Approximate values from a learned model for known or invented materials (not first-principles results):

We ran ML-r²SCAN+rVV10 with HSE06 band edges on P3̄m1 CaCd₂P₂(101̄1) on top of F4̄3m GaAs(110) and found that its valence offset (film less substrate) is 0.1 eV. When amorphous Ba48Bi28La24 oxide is calculated with ML-r²SCAN with HSE06's shift (remark: a learned potential made the glass; this method failed a lab check), the estimated Tauc gap is 3.3 eV. When Mg₉Ti₃Zn₃Pd in P4mm is calculated with ML-r²SCAN, the plasma frequency is 3.2 eV. When the point defect Sr_Ca in Ca₂(Se₂O₅)(SeO₃) in P1̄ (in the growth that favours it most) is calculated with ML-r²SCAN with HSE06 band edges (remark: further charges may be stable), the formation energy with Fermi level in mid gap is 0.1 eV. When the Tl(0001)/monolayer antimonene contact is calculated with ML-r²SCAN+rVV10, the unrelaxed work of separation is 0.5 J/m². We ran ML-r²SCAN on Mg₂In₆Bi in P3̄ and found that its bulk modulus is 41 GPa. When the point defect N_Ba in Ba₃Zn₃U₂O₁₂ in Ia3̄d is calculated with ML-DD-RSH-CAM (remark: further charges may be stable), the transition level above valence band (0/-1) is 3.3 eV. We ran ML-r²SCAN+rVV10 with HSE06 band edges on N on Se's site in MgCd2Se2S in Cmc21 (remark: further charges may be stable) and found that its transition level above valence band (0/-1) is 0.6 eV.